Surrogate-model predictions

We ran ML-hybrid DFT (HSE06) on B on Hf's site next to La on Hf's site in HfO2 (Pca21) (remark: shallow levels aren't counted) and found that its (4-/2-) level relative to the valence band maximum is 5.68 eV.

We ran ML-hybrid DFT (HSE06) on an arsenic–lithium defect pair (As(Ge)–Liᵢ) in diamond-cubic Ge (#227) (remark: shallow levels aren't counted) and found that its (0/2+) level relative to the valence band maximum is 0.56 eV.